# Neural-network predictions for possibly hypothetical materials (not first-principles results)

At the ML-DFT-r2SCAN level, the Y-Mg-Sn compound Y3Mg3Sn2 [P-62m] shows a B/G of 1.57.

At the ML-DFT-r2SCAN level, Mg5In11Si3Pd5 [Cmc21] shows a B/G of 2.67.

At the ML-DFT-r2SCAN level, the La-Au-Cu compound LaAuCu [Pnma] shows a B/G of 4.57.

At the ML-DFT-r2SCAN level, YbSc4ZnBi2Sb3 [P63/mmc] shows a B/G of 1.74.

According to ML-DFT-r2SCAN, NaTa4O8 [Cm] has a B/G of 1.90.

According to ML-r2SCAN+U, Ru2O2(SO4) [P21/c] has a B/G of 1.76.

According to ML-DFT-r2SCAN, Na2Dy4Cu4Te9 (sodium dysprosium copper telluride) [C2/m] has a B/G of 1.72.

At the ML-DFT-r2SCAN level, the Ca-Rh compound Ca5Rh4 [P21/c] shows a B/G of 2.43.